1. interface of InP with In0.375Al0.3125Ga0.3125As0.875Sb0.125, (001) orientation, at the in-plane lattice constant of In0.75Al0.25As: ML-HSE06 + spin-orbit coupling (remark: this method failed a lab check) valence band offset (InP relative to In0.375Al0.3125Ga0.3125As0.875Sb0.125) -0.42 eV
2. V2Sr3Si3O12 (Ia-3d): ML-HSE06 optical dielectric constant 3.35
3. CdBeSn2As4 (I-4), As vacancy: ML-DD-RSH-CAM (remark: further charges may be stable) (+/0) thermodynamic transition level above the valence band edge 0.19 eV
4. Ru14V3C5 (10-12) surface (P63/mmc): ML-r2SCAN work function φ 4.66 eV
5. amorphous La59Ni41 oxide: ML-r2SCAN (remark: a learned potential made the glass) static relative permittivity 21.8
6. Zr4O5F (P-42m): ML-r2SCAN unscreened plasma frequency 2.87 eV
7. Ni7Hf16GeC7 (P63/mmc), neutral vacancy on the Ni sublattice, μ_Ni at the Ni-rich limit: ML-r2SCAN defect formation energy 1.41 eV
8. Ga2V3Ti (110) surface (Fmm2): ML-r2SCAN work function φ 4.10 eV